Machine-learning estimates, not calculations

* α-aluminum(III) oxide, Cl substitutional on O paired with the vanadium interstitial: ML-predicted HSE (remark: shallow levels aren't counted) transition level above valence band (-1/-2) 7.95 eV
* o-hafnium(IV) oxide in Pca21, orthorhombic, Be interstitial paired with the vanadium interstitial: ML-estimated HSE (remark: shallow levels aren't counted) transition level above valence band (-3/-4) 5.9 eV